crystal, theory, remark, effective work function [eV]
crystalline Nb3MnN4 on amorphous ZrO2 with 2 O/nm² between them, ML-DFT-r2SCAN, a learned potential made the glass; this method failed a lab check, 4.2
"Al3Re gate electrode on amorphous Al2O3, interfacial oxygen 4.5 nm⁻²", ML-DFT-r2SCAN, a learned potential made the glass; this method failed a lab check, 3.7